Rough figures, taken from calculations and perturbed at random.

For the Si0.5Ge0.5/amorphous Ti0.62(Si,Ge)0.38 interface (sample 3) with C in place of Si at site 1 of layer 4 (neighboring atoms: 2 Ge and 2 Si), the segregation energy relative to the bulk at the approximate r2SCAN (VASP, relaxed) level of theory is about -0.06 eV.
For the (-2/-3) charge transition level above the VBM for the complex formed by a Ti dopant on a Hf site and a Sr dopant on a Hf site (Ti_Hf–Sr_Hf) in HfZrO4 (Pc, compositionally ordered alloy), the approximate DFT-HSE06 value is about 4.05 eV.
If you need the metastable (0/-1) charge transition level below the CBM for a Ge dopant on a Zr site (Ge_Zr) in monoclinic ZrO2, approximate DFT-HSE06 gives about 1.10 eV.
The value we adopt for the approximate DFT-HSE06 E_b (isolated defects minus complex) for N_Si⁻¹ + F_i⁺¹ -> (N_Si–F_i)⁰ of the complex formed by interstitial F and a substitutional N impurity (F_i–N_Si) in Si is 2.08 eV.
Approximate DFT-HSE06 (+1/0) charge transition level below the CBM for the complex formed by a Sn dopant on a Hf site and a Lu dopant on a Hf site (Sn_Hf–Lu_Hf) in monoclinic HfO2: about 5.46 eV.
We report the approximate HSE06 with spin–orbit coupling segregation energy relative to the bulk for Sn_Si at the a-Ti0.62Si0.38/Si contact (sample 2, plane 1, site 1, neighbours: 2 Ti, 5 Si) as about 0.3 eV.
Estimated ΔE_m for migration in the (0 0 1) plane for vacancy-assisted diffusion of substitutional F on O sites in ZnO (q=+1) (approximate DFT-r2SCAN): about 2.31 eV.
Density functional theory with approximate HSE06 with spin–orbit coupling puts the segregation energy relative to the bulk for As for Si in the film (site 2, with 4 Co and 2 Si as neighbours) at a contact of amorphous Co0.50Si0.50 on Si, sample 1 at about -0.5 eV.
Based on approximate DFT-r2SCAN, the lowest calculated energy vs. the NN pair (charge 0, separation 3.23 Å) for the complex formed by a Sc dopant on a Ga site and an As dopant on a N site (Sc_Ga–As_N) in GaN is estimated at about -0.35 eV.
When Be replacing Ga or In at the interface of In0.25Ga0.75As grown on GaAs(001) (1.56×10¹⁴ atoms/cm²) is treated with approximate DFT-r2SCAN, the E_seg (relative to bulk GaAs) is -0.08 eV.
Approximate DFT-HSE06 puts the ΔE_m for migration in the (0 0 1) plane for Hf hopping between interstitial positions in 4H-SiC (q=0) (remark: The lowest form's or the saddle's largest moves, in the smaller cell and then in HSE06, add up to over 0.8 Å, so HSE06's value is less sure) at about 2.05 eV.
Checked the approximate r2SCAN+rVV10 with HSE06 band edges CBO (SrZrN2 relative to Ag2GeS3) for a rhombohedral SrZrN2(10-14)/orthorhombic Ag2GeS3(100) junction and got about 0.44 eV.
The entry for the complex formed by a Zr dopant on an Al site and a Si dopant on an Al site (Zr_Al–Si_Al) in α-Al2O3 records the approximate DFT-HSE06 metastable (0/-1) charge transition level above the VBM as 7.5 eV.
The table lists the approximate r2SCAN+rVV10 with HSE06 band edges CBO (Ca(OH)2 relative to WTeSe) for a Ca(OH)2/WTeSe van der Waals heterostructure as 2.9 eV.
Entry for O_i at the Ge/Si(110) heterointerface (1.59×10¹⁴ atoms/cm²): approximate DFT-r2SCAN energy of an interstitial in bulk Si relative to the main interface site = about -0.01 eV.
Method: approximate DFT-r2SCAN; property: (0/-2) charge transition level above the VBM; structure: the complex formed by a F dopant on an O site and a F dopant on an O site (F_O–F_O) in alpha-quartz SiO2; value: about 6.10 eV.
